Rough figures, taken from calculations and perturbed at random

crystal & space group & system & functional & remark & result \\
\hline
Al1 N1 & - & nearest-neighbor V(Al)–Be(Al) pair & approximate HSE06 & Be_Al–v_Al can rearrange into a lower defect; v_Al can rearrange into a lower defect & binding energy (positive if they attract) (Be_Al(-1) + v_Al(0) → Be_Al–v_Al(-1)) 0.05 eV \\
monoclinic HfO2 & - & nearest-neighbor H(i)–W(Hf) pair & approximate HSE06 & - & binding energy (positive if they attract) (between neutral defects) 2.1 eV \\
monoclinic ZrO2 & - & nearest-neighbor F(i)–C(O) pair & approximate HSE06 & C_O–F_i(+2) can rearrange into a lower defect; C_O–F_i(0) can rearrange into a lower defect; the host may rearrange around C_O–F_i(0); C_O–F_i can rearrange into a lower defect & transition level above valence band (+2/0) 3.7 eV \\
corundum Al2O3 & R-3c & indium hopping between interstitial positions, q = +3 & approximate r2SCAN & - & migration barrier (in all three dimensions) 2.85 eV \\
β-Si3N4 & P63/m & Ti on Si's site next to a vacancy of N & approximate HSE06 & - & binding energy (positive if they attract) (Ti_Si(0) + v_N(+1) → Ti_Si–v_N(+1)) 0.86 eV \\
β-Ga2O3 & C2/m & antimony hopping between interstitial positions, q = +3 & approximate r2SCAN & - & migration barrier (along [0 1 0]) 0.8 eV \\
rhombohedral LaAlO3 & R-3c & interstitial H next to interstitial H & approximate HSE06 & - & binding energy (positive if they attract) (H_i(+1) + H_i(+1) → H_i–H_i(+2)) -0.73 eV \\
alpha-quartz SiO2 & - & nearest-neighbor Cu(i)–Hf(Si) pair & approximate HSE06 & the host may rearrange around Hf_Si–Cu_i(-1); the host may rearrange around Cu_i(-1) & binding energy (positive if they attract) (Hf_Si(0) + Cu_i(-1) → Hf_Si–Cu_i(-1)) 1.61 eV \\
sinoite (Si2N2O) & - & nearest-neighbor O(N)–N(O) pair & approximate HSE06 & - & binding energy (positive if they attract) (between neutral defects) 3.43 eV \\
diamond cubic Si & Fd-3m & Sb on Si's site next to Te on Si's site & approximate HSE06 & - & binding energy (positive if they attract) (Sb_Si(+1) + Te_Si(+2) → Sb_Si–Te_Si(+3)) -1.12 eV \\
zincblende BN & F-43m & manganese hopping between interstitial positions, q = 0, unpaired electrons: 1 & approximate r2SCAN & If the spin changes on the way, to 3 unpaired electrons, the barrier in r2SCAN could be as low as 1.60 eV; If the spin changes on the way, to 3 unpaired electrons, the barrier in HSE06 could be as low as 1.38 eV & migration barrier (in all three dimensions) 1.97 eV \\
cubic diamond (C) & - & nearest-neighbor S(C)–S(C) pair & approximate HSE06 & - & transition level above valence band (-1/-2) 5.39 eV \\